Estimated by a model fitted to DFT

[surrogate r2SCAN+rVV10] orthorhombic CaZrO₃(010) on rhombohedral NaYS₂(10-14): W_sep = 1.69 J m⁻²
[surrogate r2SCAN+rVV10] Fddd TiSi2(001) on I-42d AgInS2(110) (remark: this method failed a lab check: work of separation): W_sep = 1.39 J m⁻²
[surrogate r2SCAN+rVV10] tetragonal NbAs(101) on trigonal Ta₂C(10-10): W_sep = 4.48 J m⁻²
[surrogate r2SCAN+rVV10] tetragonal ZnGeP₂(110) on orthorhombic GdScO₃(100): W_sep = 1.36 J m⁻²